# A fitted model's guesses for materials that may not exist

At the ML-DFT (r2SCAN) level, monoclinic Mg₅Ti₅GeMoO₂₀ (P2₁) (at 300 K) shows a κL (isotopically pure) of 4.1 W/m·K.

According to ML-DFT (r2SCAN), monoclinic Al₆O₈(O₂) (C2/m) has a directionally averaged lattice thermal conductivity κl at 300 K for a monoisotopic composition (Peierls–Boltzmann equation, r2SCAN) of 25.7 W/m·K.